Q: What does ML-r2SCAN+rVV10 give for La6As5Se [C2/m]?
A: The real permittivity ε′ at 633 nm is 9.1.

Task: estimate the ML-r²SCAN result for Sr2Cl3 [C2/m].
Answer: effective mass of the electron polaron 1.31 m0

Q: What does ML-r²SCAN give for Mg6Sn2Ge [Fd-3m]?
A: The highest lattice vibrational frequency is 291 cm⁻¹.

Task: estimate the ML-r²SCAN result for Mn3RhN [Pm-3m].
Answer: interband imaginary permittivity ε″ at 1 eV 30.8

Q: What does ML-r2SCAN+rVV10 give for a neutral Se vacancy in InScSe3 [Pnma]?
A: The total magnetic moment change ΔM upon vacancy formation is 0.001 Bohr magnetons.

Task: estimate the ML-r²SCAN result for ScRhCu2 [P63mc].
Answer: B/G 3.23

Task: estimate the ML-r²SCAN result for Ir2HfSi [Cmcm].
Answer: ħω of the lowest plasmon 21.9 eV

Task: estimate the ML-r²SCAN result for Cs2KSb [P63/mmc] (temperature: 300 K).
Answer: wavenumber below which vibrational modes carry 50% of the heat current 22.9 cm⁻¹

Task: estimate the ML-r²SCAN result for HfIrGa2 [P4/mmm].
Answer: interband imaginary permittivity ε″ at 0.5 eV 35.5

Task: estimate the ML-r2SCAN shifted to the HSE06 gap result for Ba2WRe2O12 [C2/c].
Answer: E_onset (direct absorption, α = 10/μm) 5.21 eV

Q: What does ML-r2SCAN+rVV10 give for Dy3YHo3ScAs8 [P-31m] (remark: probably metallic, and in good metals electrons carry most of the heat)?
A: The minimum lattice thermal conductivity is 0.693 W/(m·K).

Q: What does ML-HSE06 + SOC give for the CdS1−xTex (x = 0.3125)/InxAl1−xAs (x = 0.9375) interface, pseudomorphic on GaSb(001)?
A: The estimated band gap of CdS0.6875Te0.3125 is 1.28 eV.